Estimates, from a fitted model

Columns: ML-estimated high-frequency dielectric constant; ML-estimated band gap [eV]; ML-estimated volume per atom [Å³]; ML-estimated Debye θ [K]
Br10Dy3Tl = 3.73, 4.2, 33.0, 133
Cl6DyK3 = 2.50, 6.3, 31.0, 194
Cl4Sn = 2.90, 4.6, 31.7, 135
Cd2S3SeZn2 = 5.3, 2.6, 23.0, 253
Mn2Nd2S11SnSr2 = 6.3, 1.6, 22.6, 269
KNi0.99Co0.01F3 = 2.14, 5.1, 12.99, 476
Si0.95S = 6.5, 1.7, 21.8, 325
Al0.64In0.13Ga0.1955B0.0345N = 4.56, 4.2, 11.05, 715